Neural-network predictions for real and hypothetical materials (not first-principles results).

## Si0.75Ge0.14Ca0.11Ox glass
ML-r²SCAN+rVV10 results
remark: a learned potential made the glass
mean cation coordination number: 4.21

## melt-quenched amorphous Si0.48P0.25B0.23La0.04O1.99
ML-r²SCAN+rVV10 results
remark: a learned potential made the glass
mean cation coordination number: 3.92